# Values estimated by a neural network for possibly hypothetical materials (not simulated directly)

Calculations on FrICl₆ (space group P-1) with ML-r2SCAN yield an E_g (r2SCAN, no SOC) of 2.57 eV.